A fitted model's guesses for real and hypothetical materials:

compound, space group, system, method, remark, result
4M-YSeF, -, substitutional Mg on the Y site, ML-r2SCAN with HSE06 band edges, further charges may be stable, transition level above valence band (0/-1) 0.41 eV
C10H11BrClNO3, P2_1, -, ML-r2SCAN+rVV10, -, predicted band gap 3.60 eV